Machine-learning estimates, not calculations

Within estimated HSE06, the Ge_Al-Mo_Al pair in rhombohedral LaAlO3 (space group R-3c) (remark: shallow levels aren't counted) is found to have a 0/-1 thermodynamic level (from VBM) of 5.04 eV.
Within surrogate HSE06, the V_O-Ni_i pair in β-Ga2O3 (remark: shallow levels aren't counted) is found to have a transition level above valence band (+3/+2) of 1.7 eV.
Within ML-predicted HSE06, a complex of Li substituting for Ga and Sn substituting for Ga at nearest-neighbour separation in wurtzite GaN (remark: shallow levels aren't counted) is found to have a (0/-1) level measured from the valence band maximum of 0.79 eV.
The La-on-Hf substitution paired with F at a site normally held by O at nearest-neighbour distance in m-HfO2 was studied in surrogate HSE06 (remark: shallow levels aren't counted), where its transition level above valence band (+1/0) equals 0.51 eV.
Interstitial Co next to interstitial N in monoclinic ZrO2 was studied in ML-HSE06 (remark: shallow levels aren't counted), where its ε(0/-1) referenced to the valence band edge equals 3.53 eV.
The Bi_Ge-Se_Ge complex in zinc-blende SiGe (space group F-43m) (an ordered alloy) was studied in ML-HSE06 (remark: shallow levels aren't counted), where its +3/+1 thermodynamic level (from VBM) equals 0.33 eV.
Zn on the Cu site paired with a missing O atom in Cu2O (space group Pn-3m) was studied in ML-predicted HSE06 (remark: shallow levels aren't counted), where its E(0/-1) − E_VBM equals 1.92 eV.
Arsenic on the indium site paired with zirconium replacing an indium atom in cubic In2O3 was studied in estimated HSE06 (remark: shallow levels aren't counted), where its transition level for +3/+1 relative to the VBM equals 1.94 eV.
Within ML-estimated HSE06, niobium substituting for silicon next to a chlorine interstitial in diamond cubic Si (space group Fd-3m) (remark: shallow levels aren't counted) is found to have a position of the +2/+1 level above the VBM of 0.44 eV.
Mg at a site normally held by Si with Ba substituting for Si as its nearest neighbour in orthorhombic Si2N2O was studied in estimated HSE06 (remark: shallow levels aren't counted), where its +1/0 level relative to the VBM equals 0.73 eV.
Within ML-predicted HSE06, a nearest-neighbor pair of interstitial Mn and a vacant Al site in α-Al2O3 (remark: shallow levels aren't counted) is found to have a location of ε(-1/-2) above the valence band edge of 4.9 eV.
Within surrogate HSE06, a complex of substitutional Ca on the In sublattice and an Y atom occupying a Ga site in InGaZnO4 (space group P2/m) (an ordered alloy) (remark: shallow levels aren't counted) is found to have a 0/-1 thermodynamic level (from VBM) of 0.54 eV.
A complex of a Pt_Si substitution and a cobalt interstitial in 4H-SiC was studied in estimated HSE06 (remark: shallow levels aren't counted), where its energy of the 0/-1 transition above the valence band top equals 1.93 eV.
Within ML-predicted HSE06, a nearest-neighbor pair of interstitial F and Be on the Si site in alpha-quartz SiO2 (space group P3221) (remark: shallow levels aren't counted) is found to have a location of ε(+1/0) above the valence band edge of 0.74 eV.
A B atom occupying a Be site next to an Y_Be substitution in wurtzite BeO was studied in ML-predicted HSE06 (remark: shallow levels aren't counted), where its -2/-3 charge-state transition energy above the VBM equals 8.26 eV.
Na at an interstitial site directly beside one Hf atom in place of a host Si atom in beta-Si3N4 (space group P63/m) was studied in surrogate HSE06 (remark: shallow levels aren't counted), where its location of ε(-2/-3) above the valence band edge equals 5.62 eV.
One In atom in place of a host B atom adjacent to Si at a site normally held by B in h-BN (space group P63/mmc) was studied in ML-HSE06 (remark: shallow levels aren't counted), where its ε(0/-1) − E_V equals 3.59 eV.
Within ML-HSE06, the nearest-neighbour pair of Zn on the In sublattice and substitutional Mg on the Ga site in CuAu-I ordered InGaAs2 (space group P-4m2) (an ordered alloy) (remark: shallow levels aren't counted) is found to have a -1/-2 thermodynamic level (from VBM) of 0.22 eV.
Li on Al's site next to interstitial C in wurtzite AlN was studied in ML-HSE06 (remark: shallow levels aren't counted), where its ε(+2/+1) − E_V equals 1.29 eV.
Within surrogate HSE06, Si substituting for W next to Zn in place of one W atom in bulk 2H-WSe2 (remark: shallow levels aren't counted) is found to have a ε(-2/-3) referenced to the valence band edge of 1.26 eV.
The 1NN complex of Lu substituting for Sn with Mg substituting for Sn in rutile SnO2 (space group P42/mnm) was studied in estimated HSE06 (remark: shallow levels aren't counted), where its position of the +1/0 level above the VBM equals 0.32 eV.
Within ML-HSE06, Te on O's site next to Ti on Sc's site in bixbyite Sc2O3 (remark: shallow levels aren't counted) is found to have a E(+5/+3) − E_VBM of 0.7 eV.
Within estimated HSE06, Cu substituting for Ga adjacent to substitutional K on the Ga site in zinc-blende GaAs (space group F-43m) (remark: shallow levels aren't counted) is found to have a transition level above valence band (-1/-2) of 0.56 eV.
Within estimated HSE06, the Al_Hf-C_i complex in hafnon, HfSiO4 (remark: shallow levels aren't counted) is found to have a transition level above valence band (+3/+1) of 3.11 eV.
Ca substituting for Cd immediately neighbouring a single Hf atom replacing Cd in zinc-blende CdTe was studied in ML-estimated HSE06 (remark: shallow levels aren't counted), where its E(+2/0) − E_VBM equals 1.5 eV.
An O vacancy beside a P_O substitution in rock-salt MgO was studied in ML-HSE06 (remark: shallow levels aren't counted), where its 0/-1 ionization level above the VBM equals 4.45 eV.
Within ML-HSE06, a single Ni interstitial in the first coordination shell of an extra C atom between lattice sites in diamond-cubic Ge (space group Fd-3m) (remark: shallow levels aren't counted) is found to have an energy of the +1/0 transition above the valence band top of 0.01 eV.
K on Ge's site next to Si on Ge's site in quartz-type GeO2 was studied in ML-predicted HSE06 (remark: shallow levels aren't counted), where its 0/-1 level, VBM-referenced equals 1.75 eV.
Sc substituting for C directly beside the F interstitial in diamond was studied in ML-predicted HSE06 (remark: shallow levels aren't counted), where its transition level above valence band (0/-1) equals 2.01 eV.
Within estimated HSE06, a nearest-neighbor pair of Li at an Y site and F substituting for O in cubic Y2O3 (remark: shallow levels aren't counted) is found to have a transition level above valence band (+1/0) of 0.99 eV.
C on O's site next to C on O's site in A-La2O3 was studied in surrogate HSE06 (remark: shallow levels aren't counted), where its transition level for +2/0 relative to the VBM equals 3.38 eV.
Within ML-predicted HSE06, Al on Zr's site next to Br on O's site in HfZrO4 (space group Pc) (an ordered alloy) (remark: shallow levels aren't counted) is found to have a +3/+2 level relative to the VBM of 0.66 eV.